Rough figures, taken from calculations and perturbed at random

Q: What does approximate HSE06 give for a nearest-neighbor pair of a missing gallium atom and tin at an indium site in CuAu-type InGaAs2 (an ordered alloy) (remark: Sn_In–v_Ga can rearrange into a lower defect; v_Ga can rearrange into a lower defect)?
A: The equilibrium binding energy at mid-gap is 0.69 eV.

Q: What does approximate HSE06 give for O on N's site next to a vacancy of B in hexagonal BN (remark: v_B can rearrange into a lower defect)?
A: The binding energy with pair and constituents neutral is 5.97 eV.

Q: What does approximate HSE06 give for B_La with a neighbouring V_La carrying total charge -3 in La2O3 [P-3m1] (hexagonal)?
A: The diffusion barrier (within the (0 0 1) plane) is 1.95 eV.

Q: What does approximate HSE06 give for interstitial F immediately neighbouring Al at a site normally held by Hf in monoclinic HfO2 (remark: Al_Hf–F_i(0) can rearrange into a lower defect; Al_Hf–F_i can rearrange into a lower defect; the host may rearrange around F_i(0); F_i can rearrange into a lower defect)?
A: The binding energy for Al_Hf(0) + F_i(0) → Al_Hf–F_i(0) is 2.35 eV.

Task: estimate the approximate HSE06 result for the nearest-neighbour pair of B occupying one Be site and a vacancy on the Be sublattice in wurtzite BeO (remark: some electrons of B_Be–v_Be(-5) may be the host's own; B_Be–v_Be(-5) may not be converged; B_Be(-4) can rearrange into a lower defect; B_Be(-4) may not be converged).
Answer: binding energy when E_F lies at the conduction band's bottom -2.96 eV

Task: estimate the approximate HSE06 result for a complex of a B atom occupying a C site and a vacancy on the Si site in 4H-SiC (remark: B_C–v_Si(-2) can rearrange into a lower defect; B_C–v_Si can rearrange into a lower defect; v_Si can rearrange into a lower defect).
Answer: fixed-charge binding energy for B_C(-1) + v_Si(-1) → B_C–v_Si(-2) 0.29 eV

Task: estimate the approximate HSE06 result for a complex of O replacing a N atom and Ti in place of one Al atom in wurtzite AlN.
Answer: binding energy associated with O_N(+1) + Ti_Al(+1) → O_N–Ti_Al(+2) -0.64 eV

Q: What does approximate HSE06 give for mobile interstitial Zn, q = +2 in bulk 2H-WSe2?
A: The hopping barrier for long-range diffusion (within the (0 0 1) plane) is 0.38 eV.

Task: estimate the approximate HSE06 result for a Ga vacancy beside substitutional Si on the Ga sublattice in zinc-blende GaP (remark: Si_Ga–v_Ga can rearrange into a lower defect).
Answer: (-1/-2) level measured from the valence band maximum 1.23 eV

Task: estimate the approximate HSE06 result for C migration by the interstitial mechanism in AlAs [F-43m] (zinc-blende, charge 0, unpaired electrons: 2) (remark: The search reached its limit of time before it had tried every likely hop, so a lower path is likelier than usual; If the spin changes on the way, to 0 unpaired electrons, the barrier in r2SCAN could be as low as 0.93 eV; If the spin changes on the way, to 0 unpaired electrons, the barrier in HSE06 could be as low as 0.80 eV).
Answer: migration energy (in all three dimensions) 1.46 eV

Q: What does approximate HSE06 give for Ti on Zr's site next to a vacancy of Zr in monoclinic ZrO2 (remark: the host may rearrange around Ti_Zr–v_Zr(-2); Ti_Zr–v_Zr can rearrange into a lower defect; the host may rearrange around v_Zr(-2); v_Zr can rearrange into a lower defect)?
A: The energy released by the reaction Ti_Zr(0) + v_Zr(-2) → Ti_Zr–v_Zr(-2) is 0.38 eV.

Q: What does approximate HSE06 give for a nearest-neighbor pair of a vacant oxygen site and a missing hafnium atom in zircon-type HfSiO4 (remark: v_Hf(-4) may not be converged)?
A: The pair binding energy (v_Hf(-4) + v_O(+1) → v_Hf–v_O(-3)) is 2.38 eV.

Task: estimate the approximate HSE06 result for the Ti_Al-H_i complex in α-Al2O3.
Answer: binding energy for Ti_Al(0) + H_i(+1) → Ti_Al–H_i(+1) -0.34 eV

Q: What does approximate HSE06 give for the Ta-on-Hf substitution and substitutional La on the Hf site side by side in HfZrO4 [Pc] (an ordered alloy)?
A: The energy of the -1/-2 transition above the valence band top is 5.66 eV.

Task: estimate the approximate HSE06 result for the V_Al defect with Mg occupying one Al site as its nearest neighbour in rhombohedral LaAlO3 [R-3c].
Answer: thermodynamic -2/-4 level above the valence band 1.26 eV

Q: What does approximate HSE06 give for a nearest-neighbor pair of a F_i interstitial and a B_Ge substitution in zinc-blende SiGe (an ordered alloy) (remark: B_Ge–F_i(0) can rearrange into a lower defect; B_Ge–F_i can rearrange into a lower defect)?
A: The position of the 0/-2 level above the VBM is 0.88 eV.

Task: estimate the approximate HSE06 result for the F_O-V_Ti complex in anatase TiO2 (remark: the host may rearrange around F_O–v_Ti(+2); the host may rearrange around v_Ti(0)).
Answer: binding energy associated with F_O(+1) + v_Ti(0) + h⁺ → F_O–v_Ti(+2) 1.04 eV

Q: What does approximate HSE06 give for O replacing a S atom paired with the W vacancy in 2H-WS2?
A: The fixed-charge binding energy for O_S(0) + v_W(-2) → O_S–v_W(-2) is -0.01 eV.

Q: What does approximate HSE06 give for beryllium migration by the interstitial mechanism in Y2O3 [Ia-3] (bixbyite, charge +2)?
A: The migration enthalpy (in all three dimensions) is 1.69 eV.

Task: estimate the approximate HSE06 result for the Cu_Ga substitutional defect as a nearest neighbour of substitutional Ga on the As site in cubic GaAs (remark: Cu_Ga–Ga_As can rearrange into a lower defect).
Answer: binding energy (positive if they attract) (Fermi level at the conduction band's bottom) -0.33 eV

Q: What does approximate HSE06 give for the 1NN complex of substitutional P on the Si site with a single O atom replacing N in β-Si3N4 (remark: the host may rearrange around O_N(0))?
A: The binding energy in the neutral charge state is 4.37 eV.

Task: estimate the approximate HSE06 result for the first-neighbour pair formed by one Ga atom in an interstitial position and one P atom in place of a host N atom in α-GaN.
Answer: +3/+1 charge-state transition energy above the VBM 1.89 eV

Q: What does approximate HSE06 give for the +2 state of the interstitial Ag atom in crystalline InGaZnO4, with Ga and Zn ordered in rows (unpaired electrons: 1) (remark: In r2SCAN a form with the displaced host atom further from the guest, or the host further rearranged, lies up to 0.2 eV below the lowest compact form)?
A: The migration enthalpy (along [0 1 0]) is 1.15 eV.

Q: What does approximate HSE06 give for a H_i interstitial beside tantalum at a molybdenum site in 2H-MoS2?
A: The energy of the 0/-1 transition above the valence band top is 0.8 eV.

Q: What does approximate HSE06 give for a nearest-neighbor pair of a V_Zn vacancy and the Zn vacancy in sphalerite (ZnS) (remark: v_Zn–v_Zn can rearrange into a lower defect)?
A: The reaction energy gain for v_Zn(-2) + v_Zn(0) → v_Zn–v_Zn(-2) is 0.32 eV.

Q: What does approximate HSE06 give for Ca substituting for Ga paired with a N atom occupying an O site in β-Ga2O3 [C2/m]?
A: The depth of the -1/-2 level below the CBM is 0.41 eV.

Task: estimate the approximate HSE06 result for a complex of a vacant F site and a missing F atom in fluorite CaF2.
Answer: binding energy associated with v_F(0) + v_F(+1) → v_F–v_F(+1) 0.13 eV

Task: estimate the approximate HSE06 result for molybdenum substituting for indium beside substitutional hafnium on the indium sublattice in bixbyite In2O3 [Ia-3] (remark: Hf_In–Mo_In(+4) may not be converged).
Answer: binding energy (positive if they attract) (Fermi level at the host's own trapped hole's level) -0.84 eV

Q: What does approximate HSE06 give for Sn at a C site beside Ge substituting for C in diamond (C) (remark: Ge_C–Sn_C(+1) may not be converged; Ge_C–Sn_C(0) may not be converged)?
A: The +1/0 level relative to the VBM is 1.82 eV.

Task: estimate the approximate HSE06 result for the nearest-neighbour pair of As substituting for B and the As-on-B substitution in zinc-blende BAs.
Answer: binding energy (positive if they attract) (As_B(0) + As_B(0) → As_B–As_B(0)) 0.62 eV

Task: estimate the approximate HSE06 result for a Sc atom occupying a Ce site in ceria (CeO2) (remark: the host may rearrange around Sc_Ce(+1)).
Answer: thermodynamic +1/-1 level above the valence band 0.74 eV

Q: What does approximate HSE06 give for migration of interstitial antimony in MgO [Fm-3m] (rock-salt, charge +5) (remark: 1 of the search's elastic bands or relaxations gave no result, which could hide a lower path; In r2SCAN another form that isn't compact lies up to 0.5 eV below the one that the barrier counts from)?
A: The rate-limiting migration barrier (in all three dimensions) is 3.83 eV.